Estimated by a model fitted to DFT

[ML-r2SCAN+rVV10] GeSe(100) covered by ThIr₅(112̄1) (remark: this method failed a lab check: work of separation): work of separation = 2.23 J/m²
[ML-r2SCAN+rVV10] TbVO₄(100) covered by FePt(101) (remark: this method failed a lab check: work of separation): work of separation = 1.14 J/m²
[ML-r2SCAN+rVV10] Y₄C₅(110) covered by Nb₅Se₄(110): work of separation = 1.47 J/m²
[ML-r2SCAN+rVV10] Fm-3m Rh(110) on Fm-3m Co2MnSi(211): work of separation = 5.13 J/m²
[ML-r2SCAN+rVV10] Ta₅Si₃(110) covered by Pt(111): work of separation = 5.55 J/m²
[ML-r2SCAN+rVV10] SrS₂(112) covered by Ir₄Si₅(001) (remark: this method failed a lab check: work of separation): work of separation = 1.43 J/m²
[ML-r2SCAN+rVV10] P6/mmm ThNi2(10-11) on Cmcm Pd3Te2(110): work of separation = 2.74 J/m²
[ML-r2SCAN+rVV10] Pd₃Sn(111) covered by TaS₂(0001): work of separation = 1.36 J/m²
[ML-r2SCAN+rVV10] Rh(001) bonded to HfSiO₄(101) (zircon type) (remark: this method failed a lab check: a work of adhesion's change between two substrates): work of separation = 1.82 J/m²
[ML-r2SCAN+rVV10] TeO₃(101̄1) covered by MgTiO₃(0001): work of separation = 1.31 J/m²
[ML-r2SCAN+rVV10] Au(001) bonded to Mo-ended Mo₃Si(110) (A15 type) (remark: this method has passed no lab check, and failed one on pairs that react): work of separation = 3.47 J/m²
[ML-r2SCAN+rVV10] ZrRh₃(100) covered by ZrSiS(001): work of separation = 2.27 J/m²
[ML-r2SCAN+rVV10] AgScO₂(011̄2) covered by Hf₃Si₂(100) (remark: this method failed a lab check: work of separation): work of separation = 2.39 J/m²
[ML-r2SCAN+rVV10] AuSn₄(010) covered by MnPt(101): work of separation = 1.88 J/m²
[ML-r2SCAN+rVV10] Cmcm HfSi2(021) on Fm-3m Cu(100): work of separation = 3.07 J/m²
[ML-r2SCAN+rVV10] P-3m1 Ag2F(01-11) on Pm-3m BaZrO3(110) (remark: this method failed a lab check: work of separation): work of separation = 1.5 J/m²
[ML-r2SCAN+rVV10] NaBr(100) covered by Al₄C₃(0001): work of separation = 0.33 J/m²
[ML-r2SCAN+rVV10] La₂O₂Te(101) covered by FeCo(110) (remark: this method failed a lab check: work of separation): work of separation = 0.97 J/m²
[ML-r2SCAN+rVV10] P63/mmc InGaO3(10-12) on F-43m InSb(100): work of separation = 1.01 J/m²
[ML-r2SCAN+rVV10] Be(0001) bonded to PbWO₄(001) (scheelite type) (remark: this method failed a lab check: a work of adhesion's change between two substrates): work of separation = 0.64 J/m²
[ML-r2SCAN+rVV10] K₂S(111) covered by Zr₃AlN(010) (remark: this method failed a lab check: work of separation): work of separation = 0.83 J/m²
[ML-r2SCAN+rVV10] InSb(111)A covered by ZrW₂(111) (remark: this method failed a lab check: work of separation): work of separation = 3.21 J/m²
[ML-r2SCAN+rVV10] Fddd TiSi2(010) on Immm CsS(011) (remark: this method failed a lab check: work of separation): work of separation = 0.39 J/m²
[ML-r2SCAN+rVV10] TiTc(100) covered by Nb₆C₅(111̄): work of separation = 5.13 J/m²